Machine-learning estimates, not calculations

Compound; Theory; Remark; W_sep [J m-2]
Cmcm Nb2B3(010) on Pnma CoB(001); ML-r2SCAN+rVV10; -; 4.7
film of NiMnSb (111) on TbZn (100); ML-r2SCAN+rVV10; -; 3
interface between lanthanum (111) and Si-terminated caesium chloride-type ruthenium monosilicide (111); ML-r2SCAN+rVV10; this method has passed no lab check, and failed one on pairs that react; 3.4
film of silica (001) (P4₁2₁2) on palladium disulfide (001); ML-r2SCAN+rVV10; -; 0.6
film of Pd₃B (010) on cubic zinc sulfide (110); ML-r2SCAN+rVV10; this method failed a lab check: work of separation; 1.2
film of BaPdS₂ (110) on iron diselenide (001); ML-r2SCAN+rVV10; -; 0.7
film of barium aluminate (0001) on SiC₂N₄ (111); ML-r2SCAN+rVV10; -; 1.5
film of LaRh (001) on zirconium ditelluride (0001); ML-r2SCAN+rVV10; -; 1.3
film of Ru₂Si (010) on gadolinium titanate (110); ML-r2SCAN+rVV10; this method failed a lab check: work of separation; 1.1
film of aluminum (111) on calcium iodide (0001); ML-r2SCAN+rVV10; this method failed a lab check: work of separation; 0.2
film of hafnium (10-11) on praseodymium scandate (100); ML-r2SCAN+rVV10; this method failed a lab check: work of separation; 2.4
film of Co₂MnGa (110) on praseodymium scandate (100); ML-r2SCAN+rVV10; this method failed a lab check: work of separation; 2
film of tantalum hemicarbide (10-10) on beryllium silicon nitride (010); ML-r2SCAN+rVV10; this method failed a lab check: work of separation; 3.4
Ag(001) on Ti2N(111) (anti-rutile structure); ML-r2SCAN+rVV10; this method has passed no lab check, and failed one on pairs that react; 2.3
interface between rhodium (001) and rhombohedral trifluoride-type aluminum fluoride (01−12); ML-r2SCAN+rVV10; this method failed a lab check: a work of adhesion's change between two substrates; 0.4
film of HfSiS (001) on CaAg (010); ML-r2SCAN+rVV10; -; 1